Rb2ZrSiO5 (C2/c, No. 15), neutral oxygen vacancy (V_O), O-rich | ML-DFT (r2SCAN) | E_f 6.26 eV
non-crystalline Mg6S17Se77 | ML-r²SCAN with HSE06's shift (remark: a learned potential made the glass; this method failed a lab check) | predicted Tauc band gap 1.57 eV